Surrogate-model predictions

formula  functional  remark  work of separation [J m-2]
RuAs2(010) (Pnnm) deposited on BaZrO3(110) (Pm-3m)  ML-r2SCAN+rVV10  -  0.82
Pm-3m TiRe(100) on I4/m Nb4N5(100)  ML-r2SCAN+rVV10  -  4.05
Nb5Te4(110) (I4/m) deposited on LaCuOSe(100) (P4/nmm)  ML-r2SCAN+rVV10  this method failed a lab check: work of separation  0.67
Cu3Sn(100) (Pmmn) deposited on Ta3N5(001) (Cmcm)  ML-r2SCAN+rVV10  this method failed a lab check: work of separation  1.3
LaPb3(100) (Pm-3m) deposited on LaOF(101) (P4/nmm)  ML-r2SCAN+rVV10  this method failed a lab check: work of separation  0.77
I4/mcm CuAl2(101) on Im-3m Fe(110)  ML-r2SCAN+rVV10  -  3.73
Nb3Au(100) (Pm-3n) deposited on YAg(110) (Pm-3m)  ML-r2SCAN+rVV10  -  3.13
ZrS3(001) (P2_1/m) deposited on K2PtCl4(201) (P4/mmm)  ML-r2SCAN+rVV10  -  0.18